ML-DFT (r2SCAN) gives the (111) tetragonal BaMn4N4Ti surface (space group #123) a surface energy per unit area of 1.05 J/m2.
ML-DFT (r2SCAN) gives the (100) cubic Nb2OsRe surface (space group #225) a surface energy per unit area of 3.06 J/m2.
ML-DFT (r2SCAN) gives the (114) tetragonal AuGa3Nd surface (space group #107) a surface energy per unit area of 1.02 J/m2.
ML-r2SCAN+rVV10 predicts that the (110) cubic N8NaTi7 surface (space group #225) has a surface energy per unit area of 2.46 J/m2.
ML-DFT-PBEsol gives the (111) cubic Al3Au surface (space group #221) a surface energy per unit area of 0.82 J/m2.
ML-DFT (r2SCAN) predicts that the (101) monoclinic In9Si2Sr8Zr2 surface (space group #10) has a surface energy per unit area of 0.67 J/m2.
ML-r2SCAN+rVV10 gives the (010) orthorhombic Mg3SSe2 surface (space group #36) a surface energy per unit area of 0.63 J/m2.
ML-DFT (r2SCAN) predicts that the (001) tetragonal Cu6FeSm surface (space group #123) has a surface energy per unit area of 1.41 J/m2.
ML-DFT (r2SCAN) predicts that the (001) monoclinic As4HfMoSrTl surface (space group #12) has a surface energy per unit area of 0.35 J/m2.
ML-DFT (r2SCAN) predicts that the (310) monoclinic Ba2CdPd2 surface (space group #15) has a surface energy per unit area of 0.60 J/m2.
ML-DFT (r2SCAN) predicts that the (201) surface of ZrGaRu2 (space group P4/mmm) has a surface energy per unit area of 2.31 J/m2.
ML-r2SCAN+rVV10 gives the (111) monoclinic EuKSe4Si surface (space group #11) a surface energy per unit area of 0.31 J/m2.